Every entry in this file is a machine-learned estimate of what the listed functional would return, not a calculated or measured result. Some random noise has been added.

The E_bind (isolated defects minus complex) for neutral pair from neutral constituents for a Li–Na defect pair (Li_i–Na_i) in quartz-type germanium dioxide, according to surrogate HSE, is about 1.09 eV.
Surrogate r2SCAN+rVV10 puts the relaxed adhesion energy (work per area to split the interface, minimized over which surface keeps the impurity) for the Cd(0001)/HfO2(110) (polar orthorhombic hafnia type) interface after the addition of a sheet density of 4.8e14 oxygen atoms per cm² (remark: this method failed a lab check: a work of adhesion's change between two substrates) at 1.85 J/m².
Evaluating the binding energy E$_b$ for neutral defects (positive if bound) for Ni at a substitutional site adjacent to an interstitial Ru atom in Ge with surrogate HSE gives 2.2 eV.
The surrogate r²SCAN data give the segregation energy (best interface site versus semiconductor bulk, negative values favour pile-up) for an extra tantalum atom between lattice sites at the junction of Ag (fcc) and Si(110) (remark: an idealized interface) as -2.0 eV.
For Ag(111) on orthorhombic perovskite-type LaGaO3(010) with 7.7e14 fluorine atoms per square centimetre where the two meet (remark: this method failed a lab check: a work of adhesion's change between two substrates), the surrogate r2SCAN+rVV10 relaxed separation energy per unit area is about 1.9 J/m².
Evaluating the best-site segregation energy (interface minus semiconductor interior) for the Ga/Si(001) interface with ruthenium at an interstitial site (remark: an idealized interface) with surrogate r²SCAN gives -1.23 eV.
When the Ti(0001)/paratellurite-type TeO2(101) interface after the addition of magnesium at 7.0 atoms per nm² (remark: not checked against measurements) is treated with surrogate r²SCAN, the relaxed work of adhesion is 5.5 J/m².
Note on a Ga–Ru defect pair (Ga_Si–Ru_Si) in zinc blende SiGe (F-43m, modeled as an ordered alloy): binding energy of the complex (neutral pair from neutral constituents, energy released on pairing) with surrogate HSE is 0.47 eV.
We consider scheelite-type CaWO4(001) coated with Ir(111), with boron at 0.69 monolayer coverage at the boundary (remark: not checked against measurements), for which the surrogate r²SCAN relaxed film-substrate work of separation is 1.0 J/m².
The pair binding energy (neutral defects, energy cost of separating the pair) that surrogate HSE assigns to the Al-Na pair (Al_i–Na_Ge) in zincblende SiGe (ordered arrangement of the alloy atoms) is 4.9 eV.
For the In(101)-on-zircon-type HfSiO4(101) interface carrying fluorine impurities at 4.0e14 cm⁻² (remark: not checked against measurements), surrogate r²SCAN gives the work of separation as 1.3 J/m².
Surrogate r²SCAN | the sulfur interstitial placed at the Re2P-on-Si(001) interface (remark: an idealized interface) | energy of segregation (dopant at the optimal interface site minus dopant in the semiconductor) | -2.27 eV
Within the surrogate HSE approximation, the binding energy of the added interstitial for a vacancy whose nearest neighbours include four N in diamond-cubic Ge (Fd-3m) with a single carbon interstitial attached (remark: all defects neutral) takes the value 3.25 eV.
